Estimated by a model fitted to DFT

the η′-Cu<sub>6</sub>Sn<sub>5</sub>(110)/cubic GeTe(100) interface was studied in ML-predicted r2SCAN+rVV10 (remark: this method failed a lab check: work of separation), where its work of separation equals 1.08 J m⁻².
Within ML-predicted r2SCAN+rVV10, the Zr(0001)/ReB<sub>2</sub>(10−10) (rhenium diboride structure) interface (remark: this method has passed no lab check, and failed one on pairs that react) is found to have a work of separation of 5.5 J m⁻².
Within ML-predicted r2SCAN+rVV10, the hexagonal Pd<sub>2</sub>Ge(10-10)/tetragonal TiH<sub>2</sub>(101) interface is found to have a work of separation of 2.15 J m⁻².
the loellingite FeAs<sub>2</sub>(101)/rhombohedral BaTiO<sub>3</sub>(11-20) interface was studied in ML-predicted r2SCAN+rVV10, where its work of separation equals 0.91 J m⁻².